Estimated by a model fitted to DFT

With ML-predicted r2SCAN+rVV10, we obtain for a NiAs (101̄0)/SrPd₅ (112̄1) junction a separation work of 2.62 J/m2. Calculations on a Sr₂ZnN₂ (001)/CaO₂ (001) junction with ML-predicted r2SCAN+rVV10 yield a separation work of 0.83 J/m2. Calculations on Ga(010) on RuO2(110) (rutile structure) with ML-predicted r2SCAN+rVV10 (remark: this method has passed no lab check, and failed one on pairs that react) yield an ideal work of separation (W_sep) of 2.23 J/m2. With ML-predicted r2SCAN+rVV10, we obtain for a Ta (110)/trigonal SiO₂ (011̄1) junction (remark: this method failed a lab check: work of separation) a separation work of 2.69 J/m2. Calculations on F-43m VFeSb(100) on Fd-3m C(100) with ML-predicted r2SCAN+rVV10 yield a separation work of 3.84 J/m2. Calculations on a PdCu₃ (111)/trigonal La₂O₃ (0001) junction with ML-predicted r2SCAN+rVV10 (remark: this method failed a lab check: work of separation) yield a separation work of 0.96 J/m2. Calculations on a Ta₅Ge₃ (110)/Sr₂SnS₄ (010) junction with ML-predicted r2SCAN+rVV10 (remark: this method failed a lab check: work of separation) yield a separation work of 1.96 J/m2. With ML-predicted r2SCAN+rVV10, we obtain for a Ni (111)/NaI (100) junction (remark: this method failed a lab check: work of separation) a separation work of 0.65 J/m2. With ML-predicted r2SCAN+rVV10, we obtain for a Sc₂C (0001)/Nb₃S₄ (112̄0) junction a separation work of 2.48 J/m2. Calculations on R32 Ni3Se2(11-20) on P63/mmc Hf(10-11) with ML-predicted r2SCAN+rVV10 yield a separation work of 4.39 J/m2. With ML-predicted r2SCAN+rVV10, we obtain for a bcc W (110)/KCl (100) junction (remark: this method failed a lab check: work of separation) a separation work of 0.34 J/m2. Calculations on a PaIr₃ (100)/CaZn₂As₂ (101̄1) junction with ML-predicted r2SCAN+rVV10 (remark: this method failed a lab check: work of separation) yield a separation work of 2.48 J/m2.